Output of a DFT surrogate (not calculations)

ML-HSE06, on the structure from r2SCANh predicts that Mg₂Zr₂₄Sn₂O₄₅ (space group No. 148) has an ion-clamped dielectric constant from the HSE06 hybrid functional of 5.7.